Estimates for ideal, clean interfaces

[ML-r2SCAN+rVV10] K(110)/CrB-type TaB(101) (remark: this method has passed no lab check, and failed one on pairs that react): work of separation = 1 J/m²
[ML-r2SCAN+rVV10] L12 PaIr3(100) deposited on body-centered tetragonal Pa(101): work of separation = 6.2 J/m²
[ML-r2SCAN+rVV10] B2 TbZn(100) deposited on tetragonal Mo5Si3(110): work of separation = 3.5 J/m²
[ML-r2SCAN+rVV10] β-Ta2N(0001) deposited on rhombohedral Bi(01-15): work of separation = 2.4 J/m²
[ML-r2SCAN+rVV10] tetragonal ZnSiAs2(110) deposited on rhombohedral LaAlO3(10-14): work of separation = 1.8 J/m²
[ML-r2SCAN+rVV10] hexagonal Na3Sb(0001) deposited on B3 AlSb(100): work of separation = 0.8 J/m²
[ML-r2SCAN+rVV10] oP10-CrB4(001) deposited on rhombohedral B6P(10-11) (remark: this method failed a lab check: work of separation): work of separation = 3.6 J/m²
[ML-r2SCAN+rVV10] P4/nmm WO3(001) on R-3m NaN3(01-12): work of separation = 0.5 J/m²
[ML-r2SCAN+rVV10] Ir(111)/ilmenite-type MgTiO3(10−14) (remark: this method failed a lab check: a work of adhesion's change between two substrates): work of separation = 1.2 J/m²
[ML-r2SCAN+rVV10] Fm-3m Pt(111) on Pm-3m Ti3AlC(100): work of separation = 5.3 J/m²
[ML-r2SCAN+rVV10] D03 LaMg3(111) deposited on body-centered cubic Ta(110): work of separation = 2.6 J/m²
[ML-r2SCAN+rVV10] cubic Co2MnSi(110) deposited on face-centered cubic Ac(100): work of separation = 2.6 J/m²
[ML-r2SCAN+rVV10] Fm-3m YSe(100) on F-43m BP(100) (remark: this method failed a lab check: work of separation): work of separation = 1.7 J/m²
[ML-r2SCAN+rVV10] hexagonal Nb3Te4(10-10) deposited on orthorhombic GeSe(001) (remark: this method failed a lab check: work of separation): work of separation = 0.9 J/m²
[ML-r2SCAN+rVV10] Au(001) on YTaO4(−111) (M′-fergusonite structure) (remark: this method failed a lab check: a work of adhesion's change between two substrates): work of separation = 0.7 J/m²
[ML-r2SCAN+rVV10] Cu(111)/orthorhombic perovskite-type NaTaO3(120) (remark: this method failed a lab check: a work of adhesion's change between two substrates): work of separation = 0.7 J/m²